Predictions of a model fitted to DFT for materials that may not exist (not first-principles results)

With ML-r2SCAN+U, we obtain for SrYAg4La7 in P1 a predicted dE_g/d ln V of 0.73 eV.
Calculations on LiAlTeSe in I2_12_12_1 with ML-r2SCAN meta-GGA yield a predicted dE_g/d ln V of 0.82 eV.
With ML-r2SCAN meta-GGA, we obtain for Rb6ZnGe8Pd in Pmmn a predicted dE_g/d ln V of 0.29 eV.
Calculations on AgIrF4 in Cmmm with ML-r2SCAN meta-GGA yield a predicted dE_g/d ln V of -0.18 eV.